Rough figures, taken from calculations and perturbed at random

Q: What does approximate HSE06 give for a H atom at an interstitial site paired with an O_i interstitial in monoclinic ZrO2?
A: The binding energy (positive if they attract) (H_i(+1) + O_i(+1) → H_i–O_i(+2)) is -0.05 eV.

Q: What does approximate HSE06 give for Sn on Ga's site next to interstitial F in wurtzite GaN (remark: F_i can rearrange into a lower defect)?
A: The binding energy (positive if they attract) (between neutral defects) is 3.76 eV.

Q: What does approximate HSE06 give for P on C's site next to vanadium (V, which isn't a vacancy) on Si's site in 4H-SiC [P63mc]?
A: The pair binding energy (neutral defects, energy released on pairing) is 1.86 eV.

Task: estimate the approximate HSE06 result for the N_O-V_O pair in Hf0.5Zr0.5O2 in hafnia's polar orthorhombic form, with Hf and Zr in alternate (001) planes (remark: the host may rearrange around N_O–v_O(+7); N_O–v_O(+7) may not be converged; the host may rearrange around N_O(+5); N_O(+5) may not be converged; a level of N_O–v_O may be missing).
Answer: binding energy of the pair in charge state +7 -0.52 eV

Task: estimate the approximate HSE06 result for a complex of Cl replacing an O atom and S on the O site in wurtzite ZnO.
Answer: binding energy for all-neutral constituents -0.08 eV

Q: What does approximate HSE06 give for one Ti atom in place of a host Hf atom adjacent to substitutional F on the O site in monoclinic HfO2 [P21/c]?
A: The binding energy (positive if they attract) (between neutral defects) is 2.81 eV.

Task: estimate the approximate HSE06 result for the Zr-on-Al substitution adjacent to substitutional Zr on the Al site in α-Al2O3.
Answer: binding energy of the complex formed via Zr_Al(0) + Zr_Al(+1) → Zr_Al–Zr_Al(+1) 1.16 eV

Task: estimate the approximate HSE06 result for the nearest-neighbour configuration of K at an interstitial site and one S atom in place of a host O atom in alpha-quartz SiO2 [P3221] (remark: S_O–K_i(+2) is lower with its parts further apart).
Answer: binding energy of the pair in charge state +2 -0.66 eV